Rough figures, taken from calculations and perturbed at random.

For the pairing energy (Fermi level at the conduction band minimum, positive = bound) of Ca on La's site next to Sr on La's site in rhombohedral LaAlO3 (R-3c), approximate HSE06 hybrid DFT yields 0.18 eV.
Checked the approximate PBE0 pairing energy (N_O[-] + N_O[0] -> (N_O-N_O)[-], positive = bound) for the N-N pair (N_O–N_O) in rutile germanium oxide (P42/mnm, no. 136) and got 0.10 eV.
Within the approximate PBE0 approximation, the pairing energy (Mg_Al[-] + Va_Al[+] -> (Mg_Al-Va_Al)[0], positive = bound) for Mg on Al's site next to a vacancy of Al in wurtzite AlN (P63mc) (remark: Mg_Al–v_Al can rearrange into a lower defect; v_Al can rearrange into a lower defect) takes the value 0.37 eV.
The entry for the Sr-Mg pair (Sr_La–Mg_Al) in rhombohedral lanthanum aluminum oxide (R-3c, no. 167) records the approximate r2SCAN meta-GGA pairing energy (Mg_Al[-] + Sr_La[-] -> (Mg_Al-Sr_La)[2-], positive = bound) as about 0.08 eV.
The entry for the P-N pair (P_C–N_C) in carbon (Fd-3m, no. 227) records the approximate r2SCAN meta-GGA pairing energy (N_C[0] + P_C[+] -> (N_C-P_C)[+], positive = bound) as about 0.73 eV.
With exchange and correlation described by approximate r2SCAN meta-GGA, the pairing energy (Zn_Si[2-] + H_i[+] -> (Zn_Si-H_i)[-], positive = bound) for Zn on Si's site next to interstitial H in diamond cubic Si (Fd-3m) is about 1.5 eV.
For the pairing energy (C_O[2-] + Sn_Hf[2-] -> (C_O-Sn_Hf)[4-], positive = bound) for the Sn-C pair (Sn_Hf–C_O) in monoclinic hafnium dioxide (remark: some electrons of C_O–Sn_Hf(-4) may be the host's own), the approximate HSE06 hybrid DFT value is about -1.33 eV.
If you need the pairing energy (Ga_Hf[-] + Ti_Hf[0] -> (Ga_Hf-Ti_Hf)[-], positive = bound) for Ga on Hf's site next to Ti on Hf's site in HfZrO4 (Pc, an ordered alloy), approximate HSE06 hybrid DFT gives 0.08 eV.
The short answer is that the approximate HSE06 hybrid DFT pairing energy (Fermi level at the conduction band minimum, positive = bound) for Sc on Al's site next to Ti on Al's site in wurtzite AlN (P63mc) is about -0.1 eV.
Using approximate HSE06 hybrid DFT, we find that the pairing energy (Al_Zr[0] + Y_Hf[0] -> (Al_Zr-Y_Hf)[0], positive = bound) for the Y-Al pair (Y_Hf–Al_Zr) in ordered Hf0.5Zr0.5O2 (Pc, no. 7, alloy in an ordered configuration) is 1.1 eV.
With approximate HSE06 hybrid DFT, the pairing energy (Fermi level at the valence band maximum, positive = bound) for O on C's site next to interstitial H in 3C-SiC (F-43m) is about -0.7 eV.
According to approximate r2SCAN meta-GGA, the pairing energy (F_O[+] + Si_Ge[0] -> (F_O-Si_Ge)[+], positive = bound) for F on O's site next to Si on Ge's site in alpha-quartz GeO2 (P3121) equals 0.6 eV.
